Machine-learning estimates for materials that may not exist.

With ML-r2SCAN, we obtain for a neutral Hf vacancy in Hf2Sn (P63/mmc) (Hf-rich) an E_f of 1.21 eV.
Calculations on a neutral missing Sr atom in SrZnGe (No. 194) (Sr-rich chemical potentials) with ML-r2SCAN yield an E_f of 3.07 eV.
With ML-r2SCAN, we obtain for a neutral missing Hf atom in HfOS (No. 129) (Hf-rich chemical potentials) an E_f of 9.47 eV.
Calculations on a neutral missing Sn atom in Y3Zr2Sn3 (No. 193) (Sn-rich chemical potentials) with ML-r2SCAN yield an E_f of 3.83 eV.
With ML-r2SCAN+rVV10, we obtain for a neutral S vacancy in Nb2IrS6 (C2/m) (S-rich) an E_f of 1.88 eV.
Calculations on a neutral missing O atom in PdP2O7 (No. 14) (O-rich chemical potentials) with ML-r2SCAN yield an E_f of 2.25 eV.
With ML-r2SCAN, we obtain for a neutral missing N atom in Ti20Zr6N27 (No. 225) (N-rich chemical potentials) an E_f of 1.52 eV.
With ML-r2SCAN, we obtain for a neutral O vacancy in KAlO2 (Pna21) (O-rich) an E_f of 6.54 eV.